Task: estimate the ML-r2SCAN+rVV10 result for a LaCuOS(102)/NdCd(110) stack (remark: this method failed a lab check).
Answer: ideal work of separation 1.53 J m⁻²

Task: estimate the ML-r2SCAN+U result for a neutral vacant O site in rhombohedral Be2Mn3O8 (R-3m) (μ_O at the O-rich limit).
Answer: defect formation enthalpy ΔH_f 2.86 eV

Q: What does ML-r2SCAN give for triclinic KEuTlSnAs2Se8 (P1)?
A: The E_f is -0.72 eV atom⁻¹.

Q: What does ML-r2SCAN+rVV10 give for trigonal CsErTa6Cl18 (P-31c)?
A: The modulus of elasticity in shear is 14.9 GPa.